Estimates, from a fitted model

# ML-estimated direct band-gap energy [electron-volts]; ML-estimated Debye characteristic temperature [K]; ML-estimated band gap [eV]
NaSi0.64Ge0.36 = 1.40, 289, 1.28
GeS0.8Se0.2 = 1.49, 260, 1.46
EuScAg3S4 = 1.57, 221, 1.40
Cu3Se4Zr = 1.74, 228, 1.57